ML-DFT (r2SCAN) gives monoclinic Cu₆Po₄S₈Sn₃Zn₃ [Cm, monoclinic] a r2SCAN E_g w/o SOC of 0.2 eV.

ML-DFT (r2SCAN) gives orthorhombic Cl₄CuIn [Pna2₁, orthorhombic] a r2SCAN E_g w/o SOC of 1.4 eV.

ML-DFT (r2SCAN) predicts that monoclinic Ge₄Hg₃MgSr₈Te₂₀ [Cc, monoclinic] has a r2SCAN E_g w/o SOC of 1.0 eV.

ML-DFT (r2SCAN) gives K2SeBr6 [P-31m] a r2SCAN E_g w/o SOC of 2.2 eV.

ML-DFT (r2SCAN) predicts that tetragonal HgRb₂S₂ [I4/mmm, tetragonal] has a r2SCAN E_g w/o SOC of 2.6 eV.

ML-DFT (r2SCAN) gives RbHSeO3 [C2/c] a r2SCAN E_g w/o SOC of 4.7 eV.

ML-DFT (r2SCAN) predicts that Ca(GaH4)2 [I-42d] has a r2SCAN E_g w/o SOC of 4.7 eV.

ML-DFT (r2SCAN) predicts that monoclinic AsCrNaPS₆ [P2₁/m, monoclinic] has a r2SCAN E_g w/o SOC of 1.7 eV.

ML-DFT (r2SCAN) gives orthorhombic Na₄P₃V [Ibca, orthorhombic] a r2SCAN E_g w/o SOC of 1.0 eV.

ML-DFT (r2SCAN) predicts that triclinic C₂H₆HgO₂PS₂ [P-1, triclinic] has a r2SCAN E_g w/o SOC of 2.7 eV.

ML-DFT (r2SCAN) predicts that triclinic Mo₄O₁₄WZn₃ [P-1, triclinic] has a r2SCAN E_g w/o SOC of 1.2 eV.

ML-DFT (r2SCAN) predicts that hexagonal CsLuSSe [P6₃mc, hexagonal] has a r2SCAN E_g w/o SOC of 2.2 eV.